Machine-learning estimates, not calculations

tetragonal Tb₂O₂Te(103) on an orthorhombic Sb₂Se₃(101) substrate | surrogate r2SCAN+rVV10 | interfacial work of separation 0.52 J m-2
Fm-3m La(111) on P63mc ZnS(10-10) | surrogate r2SCAN+rVV10 (remark: this method failed a lab check: work of separation) | interfacial work of separation 1.95 J m-2
In(101) on BeAl2O4(101) (olivine structure) | surrogate r2SCAN+rVV10 (remark: this method failed a lab check: a work of adhesion's change between two substrates) | interfacial work of separation 0.71 J m-2
Fd-3m YIr2(110) on P42/mnm RuO2(101) | surrogate r2SCAN+rVV10 | interfacial work of separation 3.3 J m-2
cubic HfN(100) on an orthorhombic LiC(101) substrate | surrogate r2SCAN+rVV10 (remark: this method failed a lab check: work of separation) | interfacial work of separation 1.38 J m-2
hexagonal WN(0001) on a perovskite SrBiO₃(10-1) substrate | surrogate r2SCAN+rVV10 (remark: this method failed a lab check: work of separation) | interfacial work of separation 3.95 J m-2
Na(110) on LiNbO3(11−20) (lithium niobate structure) | surrogate r2SCAN+rVV10 (remark: this method failed a lab check: a work of adhesion's change between two substrates) | interfacial work of separation 0.99 J m-2
cubic TmAu(111) on a trigonal V₆C₅(0001) substrate | surrogate r2SCAN+rVV10 | interfacial work of separation 3.55 J m-2